These calculated values have been blurred a little, so none is exact

With approximate HSE06, we obtain for the first-neighbour pair formed by Sn substituting for Si and an extra Si atom between lattice sites in diamond cubic Si [Fd-3m] a complex binding energy, Sn_Si(0) + Si_i(+2) → Sn_Si–Si_i(+2) of 0.09 eV.

Calculations on F on O's site next to Y on Zr's site in Hf0.5Zr0.5O2 in hafnia's polar orthorhombic form, with Hf and Zr in alternate (001) planes with approximate HSE06 yield a +1/0 level, VBM-referenced of 0.68 eV.

Calculations on a nitrogen atom occupying an oxygen site next to a phosphorus atom occupying a silicon site in zircon, ZrSiO4 with approximate HSE06 yield a +2/+1 thermodynamic level (from VBM) of 1.1 eV.

Calculations on Ge on La's site next to Zr on La's site in hexagonal La2O3 with approximate HSE06 (remark: Ge_La–Zr_La(0) has rearranged away from the named sites; the host may rearrange around Ge_La–Zr_La(0)) yield a pair binding energy at total charge 0 of 0.46 eV.

With approximate HSE06, we obtain for Ga on As's site next to In on Ga's site in zinc-blende GaAs [F-43m] a pair binding energy (Ga_As(-1) + In_Ga(0) → Ga_As–In_Ga(-1)) of -0.1 eV.

Calculations on N on Se's site next to Nb on W's site in bulk 2H-WSe2 with approximate HSE06 yield an equilibrium binding energy at mid-gap of -0.1 eV.

With approximate r2SCAN, we obtain for the interstitial B atom in the +3 charge state in orthorhombic YF3 a diffusion barrier (along [0 1 0]) of 1.04 eV.

Calculations on a complex of an aluminum atom occupying a hafnium site and strontium at a hafnium site in monoclinic HfO2 [P21/c] with approximate HSE06 (remark: the host may rearrange around Al_Hf–Sr_Hf(+1); a lower state of Al_Hf–Sr_Hf(+1) may be missing; the host may rearrange around Al_Hf–Sr_Hf(0)) yield a +1/0 charge-state transition energy above the VBM of 0.35 eV.

With approximate HSE06, we obtain for the S_O substitutional defect directly beside Ga on the Si sublattice in α-quartz SiO2 (remark: Ga_Si–S_O(+3) has rearranged away from the named sites; Ga_Si–S_O(+3) may not be converged) a +3/+2 charge-state transition energy above the VBM of 0.92 eV.

With approximate HSE06, we obtain for interstitial H in wurtzite BeO a +1/-1 charge-state transition energy above the VBM of 5.28 eV.

With approximate HSE06, we obtain for a complex of the C interstitial and the P-on-C substitution at nearest-neighbour separation in diamond (remark: P_C–C_i(+1) is lower with its parts further apart) a +2/+1 level, VBM-referenced of 0.2 eV.

Calculations on the Hf-on-Al substitution immediately neighbouring the N_i defect in wurtzite AlN with approximate HSE06 yield a fixed-charge binding energy (q = 0) of 1.64 eV.

With approximate HSE06, we obtain for the Cl_O-Mg_Ga pair in β-Ga2O3 a binding energy of the complex formed via Cl_O(+1) + Mg_Ga(0) → Cl_O–Mg_Ga(+1) of 0.73 eV.

With approximate HSE06, we obtain for a complex of P at a Si site and a Si vacancy in β-Si3N4 (remark: the host may rearrange around P_Si–v_Si(0); the host may rearrange around P_Si–v_Si(-1); P_Si–v_Si can rearrange into a lower defect) a transition level above valence band (0/-1) of 0.89 eV.

Calculations on N on the O sublattice in the first coordination shell of a vacancy left by a missing Al atom in α-Al2O3 [R-3c] with approximate HSE06 (remark: N_O–v_Al can rearrange into a lower defect; v_Al can rearrange into a lower defect) yield a binding energy (positive if they attract) (N_O(0) + v_Al(-1) → N_O–v_Al(-1)) of 2.35 eV.

Calculations on the nearest-neighbour pair of Ga at a site normally held by Ti and one Mg atom in place of a host Ti atom in rutile TiO2 [P42/mnm] with approximate HSE06 (remark: sensitive to the host's soft mode; Ga_Ti–Mg_Ti(0) may not be converged) yield a binding energy (attraction positive) for Ga_Ti(0) + Mg_Ti(0) → Ga_Ti–Mg_Ti(0) of 0.02 eV.

With approximate HSE06, we obtain for Nb on W's site next to a vacancy of W in 2H-WS2 [P63/mmc] a binding energy of the neutral pair of -0.08 eV.

Calculations on the C self-interstitial next to Si-site vanadium in 4H-silicon carbide with approximate hybrid DFT (HSE06) yield a transition level ε(−/0) measured from the VBM of 1.88 eV.

Calculations on Sn substituting Mo and migrating via a Mo vacancy in Mo (bcc) with approximate r2SCAN yield a rate-limiting migration barrier (in all three dimensions) of 2.06 eV.

Calculations on interstitial Ni atoms with charge +1 in quartz-type GeO2 (unpaired electrons: 1) with approximate r2SCAN yield a long-range migration barrier (along [0 0 1]) of 0.44 eV.

With approximate HSE06, we obtain for Hf on In's site next to a vacancy of O in InGaZnO4 [P2/m] (an ordered alloy) a reaction energy gain for Hf_In(+1) + v_O(0) → Hf_In–v_O(+1) of -0.33 eV.

Calculations on the nearest-neighbour pair of one N atom in place of a host O atom and N substituting for O in wurtzite ZnO with approximate HSE06 yield a fixed-charge binding energy for N_O(-1) + N_O(0) → N_O–N_O(-1) of -0.07 eV.

With approximate HSE06, we obtain for substitutional P on the N sublattice beside Al replacing a Ga atom in wurtzite GaN a binding energy (Fermi level at the conduction band's bottom) of -0.26 eV.

Calculations on Cl on Te's site next to interstitial H in zinc-blende CdTe with approximate HSE06 yield a binding energy for Cl_Te(+1) + H_i(-1) → Cl_Te–H_i(0) of 1.29 eV.

With approximate HSE06, we obtain for Nb on the Zr site next to a vacant Zr site in monoclinic ZrO2 [P21/c] a thermodynamic charge transition level (-3/-4) from the valence band of 5.13 eV.

Calculations on vacancy-assisted Si on B sites (with V_B) with charge -2 in BAs [F-43m] (zinc-blende) with approximate HSE06 yield a migration energy (in all three dimensions) of 3.39 eV.

Calculations on the nearest-neighbour pair of Si at a site normally held by Hf and the Y-on-Hf substitution in hafnon (HfSiO4) with approximate HSE06 yield a binding energy (positive if they attract) (Si_Hf(-2) + Y_Hf(-1) → Si_Hf–Y_Hf(-3)) of -0.7 eV.

With approximate r2SCAN, we obtain for B migration by the vacancy mechanism in GaSb [F-43m] (zinc-blende, on Ga's site, paired with a vacancy of Ga, charge -3) a long-range migration barrier (in all three dimensions) of 2.74 eV.

With approximate r2SCAN, we obtain for substitutional Pt on the Co sublattice diffusing with a Co vacancy in hcp Co an energy barrier for diffusion (excluding formation) (in all three dimensions) of 0.3 eV.

Calculations on the Al_B-B_N complex in hexagonal BN with approximate HSE06 (remark: Al_B–B_N(+4) may not be converged; Al_B–B_N(+3) may not be converged) yield an energy of the +4/+3 transition below the conduction band bottom of 5.43 eV.

Calculations on one Zn atom in place of a host In atom and a vacancy left by a missing In atom side by side in bixbyite In2O3 [Ia-3] with approximate HSE06 (remark: the host may rearrange around Zn_In–v_In(0)) yield a pair binding energy for a Fermi level at mid-gap of 0.75 eV.

Calculations on As migration by the interstitial mechanism in MoS2 [P63/mmc] (bulk 2H, charge 0, unpaired electrons: 1) with approximate r2SCAN (remark: r2SCAN's barrier changed by -0.16 eV from the smaller supercell to the larger, so it may not be converged in the cell's size; By r2SCAN's final energies the form with 3 unpaired electrons is 0.04 eV lower, but its own barrier failed a test) yield a migration barrier (within the (0 0 1) plane) of 0.08 eV.